{"formula": "AgTi2Te4", "sg": "P-1", "case": "(101) surface", "xc": "ML-r2SCAN+rVV10", "work function Φ [eV]": 4.85}